This document contains no calculations or measurements, only machine-learned estimates of what each named method would give. Some random noise has been added.

The predicted defect binding energy (pair and separate parts all uncharged, positive means bound) for the first-neighbour pair formed by an extra Al atom on the monolayer and Mn on the Te sublattice in MoTe2 monolayer, using ML-estimated HSE06 hybrid DFT, is 2.70 eV.
Based on ML-estimated r2SCAN meta-GGA, the segregation energy (final minus initial energy as the dopant leaves the semiconductor interior for the best interface site) for one Ga atom in place of a host Si atom at the interface of Si(001) with an overlayer of NbB (relaxed from COD 1511254) (remark: an idealized interface) is estimated at -0.9 eV.
Based on ML-estimated HSE06 hybrid DFT, the binding energy of the complex (positive if bound) for neutral pair from neutral constituents for Ba<sub>Ge</sub>–Ni<sub>i</sub> in Ge is estimated at 1.96 eV.
For the binding energy (positive if they attract) (between neutral defects) for a F-on-O substitution next to a Ru interstitial in theta-Al2O3, the ML-estimated HSE06 hybrid DFT value is 0.4 eV.
As for a Se_Ge-Zn_i pair in α-germanium, the Eb for neutral pair from neutral constituents (positive means attraction) with ML-estimated HSE06 hybrid DFT comes out at 1.77 eV.
Note on the Mo interstitial in the interfacial region of Nb2O5/Si(001) (remark: an idealized interface; a learned potential made the glass): segregation energy (final minus initial energy as the dopant leaves the semiconductor interior for the best interface site) with ML-estimated r2SCAN meta-GGA is -0.6 eV.
ML-estimated r2SCAN meta-GGA energy of segregation (dopant at the optimal interface site minus dopant in the semiconductor) for a single In atom replacing Ge at the interface between Zr2Rh and Ge(111) (remark: an idealized interface): -0.7 eV.
For the complex formed by an interstitial platinum atom and a hafnium monovacancy in ordered Hf<sub>0.5</sub>Zr<sub>0.5</sub>O<sub>2</sub> (Pc, No. 7, ordered alloy), the ML-estimated HSE06 hybrid DFT association energy for neutral pair from neutral constituents (positive if bound) is 10.26 eV.
The entry for Ca on Ti's site next to interstitial Ta in tetragonal SrTiO3 (I4/mcm) records the ML-estimated HSE06 hybrid DFT binding energy of the complex (neutral defects, positive = bound) as 4.4 eV.
System: the Ge_{Si}-Re_{Si} complex in silicon (Si); functional: ML-estimated HSE06 hybrid DFT; binding energy of the complex (isolated defects minus complex) for neutral pair from neutral constituents: -0.3 eV.
For the binding energy Eb (positive means attraction) for neutral defects of the Pt–Co complex (Pt(Si)–Coᵢ) in zincblende SiC, ML-estimated HSE06 hybrid DFT yields about 1.92 eV.
The value we adopt for the ML-estimated r²SCAN+rVV10 relaxed separation work (lower of the values for leaving the impurity on the film or on the substrate) of Sn(100) on TaN(001) (rock salt structure) with a sheet density of 3.1e14 C atoms per cm² trapped beneath the film (remark: this method has passed no lab check, and failed one on pairs that react) is 1.4 J/m^2.
